Surrogate-model predictions

1. I4/mmm WSi2(101)/P2_12_12_1 BaGeO3(001): ML-r2SCAN+rVV10 (remark: this method failed a lab check: work of separation) work of separation 0.79 J/m^2
2. P-6m2 MoC(10-10)/C2/m AlNbO4(001): ML-r2SCAN+rVV10 (remark: this method failed a lab check: work of separation) work of separation 0.77 J/m^2
3. P2_13 RhSi(111)/R-3m Y2C(0001): ML-r2SCAN+rVV10 work of separation 3.42 J/m^2
4. P6_3mc AlN(10-10)/P-3m1 Nd2O2Se(01-11): ML-r2SCAN+rVV10 work of separation 1.39 J/m^2
5. 6H SiC(0001)B/P6_3mc AlN(0001)A: ML-r2SCAN+rVV10 work of separation 7.12 J/m^2
6. CoSi2(110) with an Al(001) overlayer: ML-r2SCAN+rVV10 (remark: this method has passed no lab check, and failed one on pairs that react) work of separation 2.72 J/m^2
7. R-3m B(10-11)/Pnma MgB4(100): ML-r2SCAN+rVV10 work of separation 2.55 J/m^2
8. Cmcm ZrSi2(010)/Pm-3m TiIr3(110): ML-r2SCAN+rVV10 work of separation 5.78 J/m^2
9. P6_3/mmc Sm(0001)/P6/mmm LaCu2(10-10): ML-r2SCAN+rVV10 work of separation 2.55 J/m^2
10. Pm-3n Nb3Sn(111)/Im-3m W(111): ML-r2SCAN+rVV10 work of separation 5.85 J/m^2
11. I-42d CuAlS2(110)/Cc Cu2GeS3(010): ML-r2SCAN+rVV10 work of separation 1.45 J/m^2
12. Pnnm InS(100)/Pnma Bi2S3(100): ML-r2SCAN+rVV10 work of separation 0.32 J/m^2
13. WO2(111) with a La(111) overlayer: ML-r2SCAN+rVV10 (remark: this method has passed no lab check, and failed one on pairs that react) work of separation 2.19 J/m^2
14. N-terminated MoN(11−20) with an Y(0001) overlayer: ML-r2SCAN+rVV10 (remark: this method has passed no lab check, and failed one on pairs that react) work of separation 3.65 J/m^2
15. Fd-3m Ti2C(111) on P63/m Ba4Ta2O9(0001): ML-r2SCAN+rVV10 (remark: this method failed a lab check: work of separation) work of separation 0.76 J/m^2
16. Fd-3m LaRh2(111)/R-3c TeO3(01-12): ML-r2SCAN+rVV10 (remark: this method failed a lab check: work of separation) work of separation 4.39 J/m^2
17. Pm-3m BaSnO3(100)/I4/m Ba2CaWO6(001): ML-r2SCAN+rVV10 work of separation 3.09 J/m^2
18. P4_2/mnm MoO2(100)/Pnma Pd3B(110): ML-r2SCAN+rVV10 work of separation 1.58 J/m^2
19. P-3m1 Ta2C(10-10)/Pnma TiSi(210): ML-r2SCAN+rVV10 work of separation 4.88 J/m^2
20. Fm-3m NdTe(100)/Pm-3m PrCd(100): ML-r2SCAN+rVV10 work of separation 1.41 J/m^2
21. P63/mmc PdTe(10-10) on Fd-3m Lu2Ti2O7(110): ML-r2SCAN+rVV10 (remark: this method failed a lab check: work of separation) work of separation 0.33 J/m^2
22. P6/mmm NbB2(10-11)/P6_3/mmc Tc(10-11): ML-r2SCAN+rVV10 work of separation 4.72 J/m^2
23. I4/mmm Nd2O2Te(103) on P4/nmm LaOF(100): ML-r2SCAN+rVV10 work of separation 0.99 J/m^2
24. Pm-3m TmTl(100)/Fm-3m ZrB12(100): ML-r2SCAN+rVV10 work of separation 3.76 J/m^2
25. Cmcm Y3Ge4(001)/Fm-3m Ag(100): ML-r2SCAN+rVV10 work of separation 1.63 J/m^2
26. R-3c Ni3C(01-12)/P6_3/mmc Tb(10-11): ML-r2SCAN+rVV10 work of separation 4 J/m^2
27. Fm-3m Pt(100)/P6/mmm ThNi2(0001): ML-r2SCAN+rVV10 work of separation 5.05 J/m^2
28. Fm-3m Al(110) on I4/mcm Ta2B(001): ML-r2SCAN+rVV10 work of separation 3.6 J/m^2
29. R-3m PtTe(0001) on P-31c Ti6O(0001): ML-r2SCAN+rVV10 work of separation 2.51 J/m^2
30. Pm-3m YbIn(110) on R-3c Al2O3(01-12): ML-r2SCAN+rVV10 (remark: this method failed a lab check: work of separation) work of separation 1.2 J/m^2
31. P6/mmm SrAg5(0001)/Fm-3m YSe(100): ML-r2SCAN+rVV10 work of separation 1.11 J/m^2
32. I4/mcm CoSn2(100)/Pnma LaFeO3(110): ML-r2SCAN+rVV10 (remark: this method failed a lab check: work of separation) work of separation 0.97 J/m^2